Estimated by a model fitted to DFT

cubic C (carbon) (Fd-3m), Cl-C pair (Cl_C–C_i)
functional: surrogate HSE06
complex binding energy (Cl_C^• + C_i^× → (Cl_C–C_i)^•, > 0 is attractive): 5.91 eV

diamond cubic Si (Fd-3m), interstitial H next to interstitial Si
functional: estimated HSE06
complex binding energy (neutral defects, > 0 is attractive): 2.33 eV

alpha-tin monoxide, Cl-Cu pair (Cl_O–Cu_i)
functional: ML-predicted HSE06
complex binding energy (neutral defects, > 0 is attractive): -0.16 eV

monoclinic zirconia (P2_1/c), Mg-Si pair (Mg_Zr–Si_O)
functional: ML-estimated HSE06
remark: shallow levels aren't counted
(2+/0) charge transition level above the VBM: 3.44 eV